Learned estimates of DFT results for possibly hypothetical materials (not simulated directly):

Q: What does ML-HSE06 on a learned potential's paths give for Va_F migration in triclinic Fr₄HfH₁₅RuO₄F₁₃ (P1̄) (ion charge: -1, path: the easiest)?
A: The E_mig is 0.6 eV.

Task: estimate the ML-r2SCAN+D4 result for a (110)-oriented tetragonal molybdenum dibromide dioxide surface (I4/m).
Answer: valence band maximum below the vacuum level 7.2 eV

Task: estimate the ML-r2SCAN+rVV10 result for Pm-3m MgAu(110) on P42/mnm RuO2(100) (remark: this method failed a lab check).
Answer: work of separation W_sep 2.4 J/m^2

Task: estimate the ML-r²SCAN result for SrZn2Fe2Ni5Te (P4/mmm).
Answer: E_f -0.2 eV per atom

Task: estimate the ML-r²SCAN result for a (001)-oriented tetragonal Ti₂ReSn surface (P4/mmm).
Answer: H adsorption energy (r2SCAN) -0.9 eV

Task: estimate the ML-r2SCAN+rVV10 result for monolayer MoS2 on PtTe2.
Answer: unrelaxed separation energy per unit area 0.3 J/m^2

Q: What does ML-r²SCAN give for orthorhombic La₄Ir₃Ge (Pmm2)?
A: The elastic shear modulus is 19 GPa.

Task: estimate the ML-r²SCAN result for monoclinic YSc₃Se₆ (P2₁/m).
Answer: isotope-pure κph at room temperature, averaged over directions (BTE, r2SCAN) 2.2 W/(m K)

Q: What does ML-r2SCAN+rVV10 with HSE06 band edges give for zinc selenide (100)/barium germanate (001)?
A: The hole barrier from ZnSe into BaGeO₃ is 2.7 eV.

Task: estimate the ML-r2SCAN+rVV10 with HSE06 band edges result for ML gallium telluride/titanium disulfide (remark: this method failed a lab check).
Answer: ΦBn 1.8 eV

Q: What does ML-r²SCAN give for La2MgTiO6 (P21/c) (remark: without LO-TO splitting)?
A: The highest phonon wavenumber at q = 0 (without LO–TO splitting) is 707 cm^-1.

Task: estimate the ML-r2SCAN+rVV10 result for ML phosphorene/ruthenium aluminide (110).
Answer: unrelaxed separation energy per unit area 3.8 J/m^2